Estimated by a model fitted to DFT

Compound, System, Functional, Remark, Transition level above valence band (-2/-3) [eV]
monoclinic HfO2, B atom occupying a Hf site paired with Sc at a Hf site, ML-predicted HSE06, shallow levels aren't counted, 5.4